ML estimates for known or invented materials (not simulated directly).

Formula, Theory, Remark, Formation energy [eV per atom]
"a-LaSiYOxNy (La:Si:Y = 65:31:4, O:N = 80:20)", ML-DFT-r2SCAN, a learned potential made the glass, -3.03
a-Si0.63La0.37O1.815, ML-DFT-r2SCAN, a learned potential made the glass, -3.24
amorphous Ge8Se92, ML-r2SCAN+D3, a learned potential made the glass, 0.03
amorphous Si84Y11Mg5 oxynitride with 33% N, ML-DFT-r2SCAN, a learned potential made the glass, -2.30
a-Ga0.21Ge0.12S0.67, ML-r2SCAN+D3, a learned potential made the glass, -0.43
a-Ge0.11As0.03Sb0.08Se0.78, ML-r2SCAN+D3, a learned potential made the glass, -0.06
amorphous Ge46Si19Se29S6, ML-r2SCAN+D3, a learned potential made the glass, -0.09
a-Si0.22As0.19S0.59, ML-r2SCAN+D3, a learned potential made the glass, -0.42
a-Si0.04As0.23Sb0.08Te0.65, ML-r2SCAN+D3, a learned potential made the glass, 0.08
a-Y0.4Ge0.32Ta0.28O1.94, ML-DFT-r2SCAN, a learned potential made the glass, -2.99
a-Si0.29Te0.26Se0.45, ML-r2SCAN+D3, a learned potential made the glass, -0.23
amorphous As37Y33La16Mg14 oxide, ML-DFT-r2SCAN, a learned potential made the glass, -2.99